## YTm3Cu8Ag6 in #160
ML-r2SCAN meta-GGA results
reflectance at 550 nm: 60.2 %

## HfZrPt4 in F-43m
ML-r2SCAN meta-GGA results
reflectance at 550 nm: 58.0 %

## Sr2InGa3 in Fmmm
ML-r2SCAN meta-GGA results
reflectance at 550 nm: 40.3 %

## LaCdPd6 in #123
ML-r2SCAN meta-GGA results
reflectance at 550 nm: 50.1 %

## Cu2Cr3GeS8 in #8
ML-r2SCAN meta-GGA results
reflectance at 550 nm: 31.5 %

## Ba2Au3Ga in #25
ML-r2SCAN meta-GGA results
reflectance at 550 nm: 48.3 %

## AlCr3Ni5Ir4 in #107
ML-r2SCAN meta-GGA results
reflectance at 550 nm: 64.5 %

## La2AuO4 in #139
ML-r2SCAN meta-GGA results
reflectance at 550 nm: 9.2 %

## Mg5Ir6Ga in #71
ML-r2SCAN meta-GGA results
reflectance at 550 nm: 45.5 %

## Ba2Mn2CuSi3Pd9 in #160
ML-r2SCAN meta-GGA results
reflectance at 550 nm: 50.9 %

## YbSbMoIrRh3 in #10
ML-r2SCAN meta-GGA results
reflectance at 550 nm: 57.9 %

## Ac9Nd3As8N4 in #71
ML-r²SCAN+rVV10 results
reflectance at 550 nm: 33.0 %

## PdPt4Ag4 in #139
ML-r2SCAN meta-GGA results
reflectance at 550 nm: 61.8 %

## Ba6Pt2Ag in #146
ML-r2SCAN meta-GGA results
reflectance at 550 nm: 49.0 %

## DyZr6V9Cr15Sn4 in Pmm2
ML-r2SCAN meta-GGA results
reflectance at 550 nm: 52.1 %

## Hf2Ni3Pt3 in #194
ML-r2SCAN meta-GGA results
reflectance at 550 nm: 58.1 %